Output of a DFT surrogate (not simulated directly)

Zr2Pd4ZnHf [P-3m1] by ML-r2SCAN -> elastic constant (C44) 39.7 GPa
C₁₀H₆Br₆HgN₂ [C2/m] by ML-r2SCAN+rVV10 -> elastic constant (C44) 5.5 GPa
MnYSi2 [P4/mmm] by ML-r2SCAN -> elastic constant (C44) 79.4 GPa
Ca₁₀Ta₆O₂₄S [P3̄] by ML-r2SCAN -> elastic constant (C44) 52.3 GPa
Pt26H28RuN4O12 [P-1] by ML-r2SCAN+rVV10 -> elastic constant (C44) 38.9 GPa
Ru3Sb [Fm-3m] by ML-r2SCAN -> elastic constant (C44) 119.7 GPa
HfAl₄Au₃La₂ [P4̄m2] by ML-r2SCAN -> elastic constant (C44) 47.9 GPa
Al3Ru2Pd [Cmcm] by ML-r2SCAN -> elastic constant (C44) 107.0 GPa
Si₅IrPt₂ [P4̄m2] by ML-r2SCAN -> elastic constant (C44) 56.0 GPa
Pb₆Ti₄SrO₁₁ [C2/m] by ML-r2SCAN+U -> elastic constant (C44) 16.9 GPa
PtMn₆Ge [P4/mmm] by ML-r2SCAN -> elastic constant (C44) 88.5 GPa
CaMn12Cr3Ga4Ir4 [P-6m2] by ML-r2SCAN -> elastic constant (C44) 59.0 GPa